Values estimated by a neural network for real and hypothetical materials

We ran ML-r2SCAN+rVV10 on a dilute solid solution of titanium in rhombohedral Li (space group R-3m, rhombohedral) and found that its ΔH_sol (elemental solute reference) is 1.08 eV.
We ran ML-r2SCAN on a dilute Al solute in Ti (space group Pm-3n) and found that its ΔH_sol (elemental solute reference) is -1.08 eV.
We ran ML-r2SCAN on a dilute solid solution of silicon in hexagonal Sc (space group P6_3/mmc, hexagonal) and found that its ΔH_sol (elemental solute reference) is -1.39 eV.
We ran ML-r2SCAN on a dilute solid solution of barium in cubic Ag (space group Fm-3m, cubic) and found that its ΔH_sol (elemental solute reference) is 1.05 eV.
When a dilute solid solution of calcium in bcc Cr is calculated with ML-r2SCAN, the ΔH_sol (elemental solute reference) is 3.74 eV.
We ran ML-r2SCAN on a dilute solid solution of technetium in A15 W and found that its ΔH_sol (elemental solute reference) is 0.16 eV.
We ran ML-r2SCAN on a dilute solid solution of tungsten in cubic Ir (space group Fm-3m, cubic) and found that its ΔH_sol (elemental solute reference) is -1.21 eV.
We ran ML-r2SCAN on a dilute solid solution of aluminum in hexagonal Cu (space group P6/mmm, hexagonal) and found that its ΔH_sol (elemental solute reference) is -0.68 eV.